Formula & Method & VBO (BaMgF4 − GeS) [eV] \\
\hline
orthorhombic BaMgF4(010)/orthorhombic GeS(100) heterostructure & ML-r²SCAN+rVV10 with HSE06 band edges & -4.97 \\